## YTi3O6 [P-1]
ML-r2SCAN meta-GGA results
B_0: 158 GPa

## K4BaRa6Na2Sr2O12 [No. 134]
ML-r2SCAN meta-GGA results
B_0: 54 GPa

## BaMgPb2O6 [Pmn21]
ML-r2SCAN meta-GGA results
B_0: 122 GPa

## Ca2Ba3Ge3 [No. 193]
ML-r2SCAN meta-GGA results
B_0: 30 GPa

## Sc2S2ICl [No. 25]
ML-r2SCAN+rVV10 results
B_0: 28 GPa

## La2(Sc2O4)3·6H2O [No. 2]
ML-r2SCAN+rVV10 results
B_0: 87 GPa

## ZrSc8Sb3N3 [No. 12]
ML-r2SCAN meta-GGA results
B_0: 101 GPa

## CuGe4O9 [No. 82]
ML-r2SCAN meta-GGA results
B_0: 41 GPa

## K2Y2B2TeO10 [No. 14]
ML-r2SCAN meta-GGA results
B_0: 96 GPa

## BiN [No. 194]
ML-DFT (PBEsol) results
B_0: 55 GPa

## Li2Gd2HfPt3O12 [Ibca]
ML-r2SCAN meta-GGA results
B_0: 152 GPa

## C13H15NOS2 [No. 4]
ML-r2SCAN meta-GGA results
B_0: 9 GPa

## LaMg2Si [No. 194]
ML-r2SCAN meta-GGA results
B_0: 54 GPa

## BaSe3S4 [P3]
ML-r2SCAN meta-GGA results
B_0: 16 GPa

## DySi2Ge3RhW [Pm]
ML-r2SCAN meta-GGA results
B_0: 137 GPa

## ScAl2B2 [P-3m1]
ML-r2SCAN+rVV10 results
B_0: 127 GPa

## CaFeC [No. 134]
ML-r2SCAN meta-GGA results
B_0: 80 GPa

## YSc2Ni4As4Pd2 [No. 123]
ML-r2SCAN meta-GGA results
B_0: 138 GPa

## Ba7SrCu2Ir [No. 186]
ML-r2SCAN+rVV10 results
B_0: 13 GPa

## Ag2ICl6 [No. 146]
ML-r2SCAN+rVV10 results
B_0: 19 GPa

## Nb2Mn3Co [R-3m]
ML-r2SCAN meta-GGA results
B_0: 145 GPa

## Rb2TlCaCl6 [No. 225]
ML-r2SCAN+rVV10 results
B_0: 28 GPa

## YVScGaO6 [P31m]
ML-r2SCAN meta-GGA results
B_0: 186 GPa

## ZnPd3Se4 [P-43n]
ML-r2SCAN meta-GGA results
B_0: 94 GPa